Approximate values: calculated results with some random noise added.

Method: approximate r2SCAN+rVV10 with HSE06 band edges; property: hole Schottky barrier; structure: BaMoO₃(100) deposited on Ba₂ZnO₃(001) (remark: this method failed a lab check: a barrier's change between two metals on one substrate); value: about 3.85 eV.
The approximate DFT (r2SCAN) segregation energy per defect for a Σ19(331) grain boundary in Cu with B in hole 1 and H in hole 2 is about -0.60 eV.
For PbHf0.5Ti0.5O3/LaAl0.5Lu0.5O3 on PbHf0.5Ti0.5O3(001) (remark: this method failed a lab check: barrier for electrons), we find the approximate dielectric-dependent hybrid + SOC conduction-band edge of LaAl₀.₅Lu₀.₅O₃ above that of PbHf₀.₅Ti₀.₅O₃ to be 2.41 eV.
For Ptᵢ diffusion in La₂O₃ (P3̄m1, hexagonal, neutral), approximate DFT (r2SCAN) gives the upper limit of the migration energy for three-dimensional diffusion as about 2.01 eV.
For a titanium atom occupying a zirconium lattice site next to a vacant oxygen site in baddeleyite (ZrO₂), the approximate DFT (r2SCAN) minimum energy found with respect to the nearest pair for charge +2 and defect–defect distance 3.75 Å is 0.72 eV.
The approximate hybrid DFT (HSE06) result for the (+/0) CTL above the VBM of a carbon atom occupying a silicon lattice site next to a nitrogen atom occupying an oxygen lattice site in low quartz (SiO₂) (remark: the host may rearrange around C_Si–N_O(+1)) is 2.53 eV.
With approximate DFT (r2SCAN), the relative energy (Ga site in bulk-like Al₀.₅Ga₀.₅As vs. main interface site) for a substitutional Mn impurity (Al or Ga site) at the Al₀.₅Ga₀.₅As/GaAs(001) interface (areal density 1.56 × 10¹⁴ cm⁻²) is 0.05 eV.
Going by approximate r2SCAN (Ansatz, on VASP's structure, k points: 4), the bulk-to-site segregation energy for the Al-for-Si substitution at plane 3, site 1 (4-fold coordinated by Si) in a-Ti₀.₅₀Si₀.₅₀-on-Si contact sample 2 should be about -1.0 eV.
With the approximate HSE06 + SOC functional, the bulk-to-site segregation energy for Se for Si in plane 4 (site 2, with 2 Ge and 2 Si as neighbours) at a contact of amorphous Ti0.50(Si,Ge)0.50 on Si0.5Ge0.5, sample 13 works out to about -1.46 eV.
Approximate hybrid DFT (HSE06) puts the complex binding energy (energy cost of separating the pair) for neutral defects for a carbon atom occupying an oxygen lattice site next to a tungsten atom occupying an indium lattice site in bixbyite In₂O₃ (remark: a level of C_O–W_In may be missing) at about 2.53 eV.
